# A fitted model's guesses for real and hypothetical materials (not first-principles results)

crystal; symmetry; case; method; remark; result
a-(MgO)₀.₉₄₂(Nb₂O₅)₀.₀₅₈; -; -; ML-r2SCAN with HSE06's shift; "a learned potential made the glass; this method failed a lab check"; predicted Tauc optical gap 4.4 eV
Nb4GaB; Cmcm; -; ML-r2SCAN; -; plasma energy 3.4 eV
phosphorus in aluminum at 450 K; -; -; ML-r2SCAN; -; free energy change per solute atom on segregation from the bulk to grain boundaries -0.6 eV
cubic CoS₂ (100) deposited on cubic Si (110), lattice match 3; -; -; ML-r2SCAN+rVV10; this method failed a lab check; interfacial work of separation 1.5 J m-2
tetragonal ZrSiS (001)/hexagonal AlN (101̄0); -; -; ML-r2SCAN+rVV10 with HSE06 band edges; this method failed a lab check; n-type Schottky barrier height 3.4 eV
Hg₀.₃₁₂₅Cd₀.₆₈₇₅S–Zn₀.₆₂₅Cd₀.₃₇₅Se heterointerface on a (110) In₀.₁₇Ga₀.₈₃As substrate; -; -; ML-HSE06 + SOC; this method failed a lab check; conduction-band offset (second layer minus the first layer) 0.7 eV
orthorhombic CaPt₂O₅; Pbam; oxygen interstitial, in the growth regime where the defect forms most readily; ML-r2SCAN with HSE06 band edges; further charges may be stable; midgap formation energy 2.3 eV
SnS2; P42/mnm; V on Sn's site; ML-PBE0; further charges may be stable; E(0/1-) - E_VBM 1.0 eV
rhombohedral Na₂MgTiZrN₄; R3m; neutral nitrogen vacancy defect, N-rich; ML-r2SCAN; -; formation energy E_f 2.8 eV
RbMgFeF6; P312; -; ML-r2SCAN+U; -; effective mass of a hole (m*_h) 31 m_0
monoclinic Ag₂ZnSiSe₃S; Cm; nitrogen at the selenium position; an ML model of the study of a defect (r2SCAN+rVV10, against HSE06's band edges); further charges may be stable; E_f(defect) at E_F = (E_V + E_C)/2 for the most favorable chemical potentials 2.4 eV
amorphous La50Si50 oxynitride with 25% N; -; -; ML-r2SCAN+rVV10; a learned potential made the glass; formation energy per atom -2.9 eV/atom
GeCOF6; P1; -; ML-HSE06; -; predicted energy gap 7.4 eV
bilayer Cr2CuS4; -; -; ML-r2SCAN+rVV10; this method failed a lab check; work of adhesion 0.42 J m-2
crystalline AuIr gate on ZrO₂; -; -; ML-r2SCAN; "a learned potential made the glass; this method failed a lab check"; effective metal work function 5.0 eV
4H-SiC/Hf₀.₉B₀.₁O₁.₉₅ interface; -; -; ML-r2SCAN with hybrid band edges; "a learned potential made the glass; this method failed a lab check"; conduction-band offset (insulator minus the semiconductor) 1.0 eV